README: all listed values are machine-learned estimates of what the stated method would give and should not be cited as calculations or measurements. Some random noise has been added.

ML-estimated DFT-HSE06 predicts the complex binding energy for neutral defects (positive if bound) for the (Pd_{i} + Ag_{i}) complex in zinc-blende gallium(III) arsenide (F-43m, no. 216) to be 1.1 eV.
For reference, the ML-estimated DFT-HSE06 pair binding energy for neutral pair from neutral constituents (positive = bound) for the vacancy–gold complex (Va<sub>Si</sub>–Au<sub>Si</sub>) in zinc blende SiGe (ordered alloy) is 1.4 eV.
The ML-estimated r2SCAN+rVV10 relaxed adhesion energy (work per area to split the interface, minimized over which surface keeps the impurity) for NiAl(110) on Ti2N(110) with 4.8 H atoms per square nanometre between them (remark: this method has passed no lab check, and failed one on pairs that react) is 2.06 J m⁻².
For the AlO1.29N0.14/Si(001) heterointerface hosting substitutional Mg on the Si site (remark: an idealized interface; a learned potential made the glass), the bulk-to-interface transfer energy (dopant energy at the best interface site minus that in the semiconductor) expected from ML-estimated DFT-r2SCAN is -1.99 eV.
